Surrogate-model predictions

α-Al2O3, nearest-neighbor pair of interstitial beryllium and carbon replacing an aluminum atom by estimated HSE06 → binding energy associated with C_Al(-1) + Be_i(+2) → C_Al–Be_i(+1) 3.45 eV
litharge-type SnO, arsenic atom occupying an oxygen site next to chlorine at an oxygen site by ML-predicted HSE06 → binding energy associated with As_O(-1) + Cl_O(+1) + h⁺ → As_O–Cl_O(+1) 0.39 eV
hafnon, HfSiO4, N on O's site next to Ni on Si's site by surrogate HSE06 → reaction energy gain for N_O(0) + Ni_Si(0) → N_O–Ni_Si(0) 1.7 eV
β-Si3N4 (P63/m), V_Si-Na_i complex by surrogate HSE06 → binding energy (positive if they attract) (v_Si(-1) + Na_i(+1) → v_Si–Na_i(0)) 2.18 eV
ferroelectric orthorhombic HfO2, Sr_Hf-W_Hf complex by ML-predicted HSE06 → complex binding energy with E_F at the host's own trapped hole's level -0.24 eV
wurtzite AlN, As on N's site next to Na on Al's site by ML-estimated HSE06 → binding energy for As_N(+1) + Na_Al(0) → As_N–Na_Al(+1) 2.96 eV
alpha-quartz SiO2, As_O substitution next to an O_i interstitial by ML-predicted HSE06 → complex binding energy, As_O(-1) + O_i(-2) → As_O–O_i(-3) -0.72 eV
monoclinic ZrO2, one Li atom in an interstitial position as a nearest neighbour of the Ba_Zr substitutional defect by ML-estimated HSE06 → fixed-charge binding energy for Ba_Zr(0) + Li_i(+1) → Ba_Zr–Li_i(+1) 0.39 eV
quartz-type GeO2, 1NN complex of an interstitial Be atom with Mn substituting for Ge by surrogate HSE06 → energy lowering upon pairing, Mn_Ge(0) + Be_i(+2) → Mn_Ge–Be_i(+2) 0.3 eV
β-Ga2O3, interstitial Ni with P at a site normally held by O as its nearest neighbour by surrogate HSE06 → Fermi-level-dependent binding energy at mid-gap 0.38 eV
4H-SiC, S-on-C substitution and interstitial Fe on neighbouring sites by ML-predicted HSE06 → reaction energy gain for S_C(0) + Fe_i(0) → S_C–Fe_i(0) 0.57 eV
InGaZnO4 (P2/m), complex of phosphorus in place of one oxygen atom and tungsten substituting for indium, an ordered alloy by ML-HSE06 → binding energy (positive if they attract) (P_O(-1) + W_In(+2) → P_O–W_In(+1)) 1.32 eV